Surrogate-model predictions

Compound & Symmetry & Case & Functional & Remark & Result \\
\hline
monoclinic HfO2 & - & complex of substitutional Ta on the Hf site and the Li_Hf substitutional defect at nearest-neighbour separation & ML-HSE06 & shallow levels aren't counted & +2/+1 ionization level above the VBM 0.46 eV \\
monoclinic ZrO2 & P21/c & La on the Zr sublattice and substitutional Re on the Zr site on neighbouring sites & ML-predicted HSE06 & - & energy released by the reaction La_Zr(-1) + Re_Zr(+2) → La_Zr–Re_Zr(+1) 0.62 eV \\
HfZrO4 & Pc & nearest-neighbor pair of a fluorine atom occupying an oxygen site and a cadmium atom occupying a zirconium site, an ordered alloy & estimated HSE06 & shallow levels aren't counted & thermodynamic charge transition level (-1/-3) from the valence band 5.25 eV \\
4H-SiC & - & complex of Ge replacing a C atom and substitutional Ge on the Si sublattice & ML-estimated HSE06 & - & defect-pair binding energy for Ge_C(+1) + Ge_Si(0) → Ge_C–Ge_Si(+1) -0.01 eV \\
wurtzite AlN & - & Re on Al's site next to Zn on Al's site & ML-HSE06 & - & binding energy at E_F = the valence band's top 0.27 eV \\
InGaZnO4 & P2/m & Zr on Zn's site next to interstitial vanadium (V, which isn't a vacancy), an ordered alloy & estimated HSE & - & binding energy (energy released on pairing) for Zr$_\text{Zn}^{••}$ + vanadium$_\text{i}^{•}$ ⇌ (Zr$_\text{Zn}$–vanadium$_\text{i}$)$^{•••}$ -0.51 eV \\
tetragonal SrTiO3 & - & one Cd atom in place of a host Ti atom and the Sn-on-Sr substitution side by side & ML-predicted HSE06 & - & neutral complex dissociation energy 4.05 eV \\
Y2O3 & Ia-3 & As_Y–V_Y complex, q = -3, bixbyite & surrogate r2SCAN & - & energy barrier for diffusion (excluding formation) 2.46 eV \\
2H-MoS2 & P63/mmc & interstitial H atom as a nearest neighbour of Na occupying one Mo site & ML-estimated HSE06 & shallow levels aren't counted & (-1/-2) level measured from the valence band maximum 0.63 eV \\
rock-salt MgO & - & I in place of one O atom beside Be at a Mg site & ML-predicted HSE06 & - & binding energy of the pair in charge state -1 2.1 eV \\
rock-salt TiN & - & Sc_Ti–V_Ti pair & ML-r2SCAN & - & energy barrier for diffusion (excluding formation) 3.99 eV \\
zinc-blende GaAs & F-43m & Al on Ga's site next to interstitial vanadium (V, which isn't a vacancy) & ML-DFT-HSE06 & - & pairing energy (energy released on pairing) for E$_{F}$ at the VBM 0.06 eV \\
CaF2 & Fm-3m & nearest-neighbor pair of tantalum on the calcium site and a gallium atom occupying a calcium site & estimated HSE06 & - & association energy for Ga_Ca(-1) + Ta_Ca(+1) → Ga_Ca–Ta_Ca(0) 1.14 eV \\
CuAu-type InGaAs2 & - & complex of K replacing an In atom and substitutional Zn on the Ga sublattice, an ordered alloy & ML-estimated HSE06 & shallow levels aren't counted & ε(-1/-2) − E_V 0.48 eV \\
diamond (C) & - & B occupying one C site next to La substituting for C & ML-predicted HSE06 & - & binding energy with the Fermi level at the conduction band's bottom -2.25 eV \\
anatase TiO2 & I41/amd & Cu interstitial beside interstitial Co & estimated HSE06 & - & pair binding energy for a Fermi level at the host's own trapped hole's level -0.45 eV \\
GeO2 & P42/mnm & interstitial La in charge state +3, rutile & ML-predicted r2SCAN & - & migration energy 1.72 eV \\
C-type Sc2O3 & - & nitrogen replacing an oxygen atom beside substitutional carbon on the oxygen sublattice & ML-estimated HSE06 & - & binding energy (positive if they attract) (C_O(+3) + N_O(-1) → C_O–N_O(+2)) 3.01 eV \\
wurtzite ZnO & - & single As atom replacing Zn immediately neighbouring Ag at a site normally held by Zn & ML-HSE06 & - & defect-pair binding energy for Ag_Zn(-1) + As_Zn(+2) → Ag_Zn–As_Zn(+1) 1.17 eV \\
β-Ga2O3 & - & P-on-O substitution immediately neighbouring a single C atom replacing O & ML-predicted HSE06 & - & neutral complex dissociation energy 1.79 eV \\
α-Al2O3 & - & first-neighbour pair formed by the P-on-Al substitution and an extra Cu atom between lattice sites & ML-HSE06 & - & complex binding energy for total charge -3 3.13 eV \\
bixbyite In2O3 & Ia-3 & nearest-neighbor pair of gallium in place of one oxygen atom and a calcium atom occupying an indium site & ML-predicted HSE06 & - & energy released by the reaction Ca_In(-1) + Ga_O(+1) → Ca_In–Ga_O(0) 0.89 eV \\
hexagonal BN & - & F on N's site next to Mg on B's site & ML-predicted HSE06 & shallow levels aren't counted & 0/-1 level, VBM-referenced 4.18 eV \\
zinc-blende ZnSe & F-43m & nearest-neighbor pair of interstitial K and Ge in place of one Zn atom & ML-estimated HSE06 & shallow levels aren't counted & +3/+1 charge-state transition energy above the VBM 0.94 eV \\